Surrogate-model predictions

Q: What does estimated r2SCAN+rVV10 give for Pm-3m HoTl(100)/P4/mmm MnIr(110)?
A: The work of separation is 3.84 J/m2.

Q: What does estimated r2SCAN+rVV10 give for P2$_{1}$3 CoSi(110)/Pm-3n Mo$_{3}$Ge(110)?
A: The work of separation is 4.8 J/m2.

Task: estimate the estimated r2SCAN+rVV10 result for I4$_{1}$md TaAs(001)/P-31m CaSb$_{2}$O$_{6}$(10-12) (remark: this method failed a lab check: work of separation).
Answer: work of separation 2.89 J/m2

Task: estimate the estimated r2SCAN+rVV10 result for P-6m2 MoP(0001)/P4/nmm LaOF(101) (remark: this method failed a lab check: work of separation).
Answer: work of separation 1.27 J/m2

Q: What does estimated r2SCAN+rVV10 give for P-3m1 Ba$_{3}$MgNb$_{2}$O$_{9}$(10-12)/F-43m BeTe(110)?
A: The work of separation is 1.08 J/m2.

Task: estimate the estimated r2SCAN+rVV10 result for Pnma ZrPtGe(101)/R-3m Ba$_{3}$As$_{2}$O$_{8}$(0001) (remark: this method failed a lab check: work of separation).
Answer: work of separation 1.07 J/m2

Q: What does estimated r2SCAN+rVV10 give for P4/mmm MnIr(110)/I4/mmm TiAl$_{3}$(101)?
A: The work of separation is 4.15 J/m2.

Task: estimate the estimated r2SCAN+rVV10 result for P4$_{1}$2$_{1}$2 TeO$_{2}$(101)/Pnma BeAl$_{2}$O$_{4}$(010).
Answer: work of separation 1.11 J/m2

Q: What does estimated r2SCAN+rVV10 give for I4/mmm In(101) on Pm-3m KMgF3(110) (remark: this method failed a lab check: work of separation)?
A: The work of separation is 0.34 J/m2.

Task: estimate the estimated r2SCAN+rVV10 result for P21/m Y2S3(10-1) on Cmcm BaZnOS(010).
Answer: work of separation 0.87 J/m2

Task: estimate the estimated r2SCAN+rVV10 result for the InTaO$_{4}$(010)–Bi(0001) interface (remark: this method failed a lab check: a work of adhesion's change between two substrates).
Answer: work of separation 0.49 J/m2

Q: What does estimated r2SCAN+rVV10 give for Im-3m W(100)/Cmcm Hf$_{3}$AlN(010)?
A: The work of separation is 5.18 J/m2.

Q: What does estimated r2SCAN+rVV10 give for Cmc2$_{1}$ WP$_{2}$(010)/P-3m1 SiTe$_{2}$(0001)?
A: The work of separation is 0.33 J/m2.

Q: What does estimated r2SCAN+rVV10 give for Pm-3m LaB$_{6}$(111)/4H SiC(0001)B (remark: this method failed a lab check: work of separation)?
A: The work of separation is 3.06 J/m2.

Task: estimate the estimated r2SCAN+rVV10 result for P6$_{3}$/mmc Ti$_{2}$InN(0001)/R-3 CaSnO$_{3}$(10-14) (remark: this method failed a lab check: work of separation).
Answer: work of separation 3.9 J/m2

Q: What does estimated r2SCAN+rVV10 give for Pnma SrRuO3(010) on I4/mmm Rb2HgO2(001) (remark: this method failed a lab check: work of separation)?
A: The work of separation is 1.78 J/m2.